Estimated by a model fitted to DFT

At the estimated HSE level, a barium–copper defect pair (Ba_Zr–Cuᵢ) in monoclinic ZrO₂ (space group P2₁/c, monoclinic) shows a pair binding energy (neutral pair from neutral constituents, > 0 is attractive) of 4.95 eV. According to surrogate HSE, Bi on Si's site next to N on C's site in 4H-SiC (space group P63mc) has a pair binding energy ((Bi_Si-N_C)[2+] from Bi_Si[+] + N_C[+], > 0 is attractive) of -0.47 eV. At the surrogate HSE level, a carbon–tantalum defect pair (C_Hf–Ta_Hf) in o-HfO₂ (space group Pca2₁, orthorhombic) shows a pair binding energy (Fermi energy at mid-gap, > 0 is attractive) of 0.65 eV. According to ML-estimated HSE, a molybdenum–fluorine defect pair (Mo_B–Fᵢ) in h-BN (space group P6₃/mmc, hexagonal) has a pair binding energy ((Mo_B-Fᵢ)[-] from Mo_B[0] + Fᵢ[-], > 0 is attractive) of 1.31 eV.